Q: What does ML-r2SCAN+rVV10 give for Ca2Y2SiO4(PO4)2 (space group P1)?
A: The bulk elastic modulus is 113 GPa.